Estimates for ideal, clean interfaces

| Crystal | Functional | Remark | Ideal work of separation [J/m2] |
|---|---|---|---|
| P-3m1 Ag2F(01-11) on Cmcm HfGe2(021) | ML-r²SCAN+rVV10 | - | 1.43 |
| Zn(0001) [P63/mmc]/SrF2(110) [Fm-3m] | ML-r²SCAN+rVV10 | this method failed a lab check: work of separation | 0.37 |
| LuRh2(110) [Fd-3m]/Nb3Te4(10-10) [P63/m] | ML-r²SCAN+rVV10 | - | 2.42 |
| P6322 Ni3N(10-11) on I4/mmm WSi2(101) | ML-r²SCAN+rVV10 | - | 5.2 |
| Si(100) [Fd-3m]/AgScSe2(10-14) [P-3m1] | ML-r²SCAN+rVV10 | - | 1.76 |
| Pbam Y4C5(110) on P-62m Pd2Ge(10-10) | ML-r²SCAN+rVV10 | - | 2.78 |
| Ta5B6(010) [Cmmm]/Ag(100) [Fm-3m] | ML-r²SCAN+rVV10 | - | 2.85 |
| HgCdTe2(001) [P-4m2] [zincblende (100)]/Ba2ZrO4(001) [I4/mmm] | ML-r²SCAN+rVV10 | - | 0.41 |